{"compound": "Pt₅YSr₄", "space_group": "P4/m", "method": "ML-r2SCAN", "S-wave velocity V_S [km s⁻¹]": 1.74}
{"compound": "γ-Ni₂SiO₄", "method": "ML-r²SCAN+U", "S-wave velocity V_S [km s⁻¹]": 4.52}
{"compound": "ZrPt3", "space_group": "Pm-3m", "method": "ML-r2SCAN", "S-wave velocity V_S [km s⁻¹]": 2.50}
{"compound": "Ag₂Zn₂Ca₇", "space_group": "Imm2", "method": "ML-r2SCAN", "S-wave velocity V_S [km s⁻¹]": 1.91}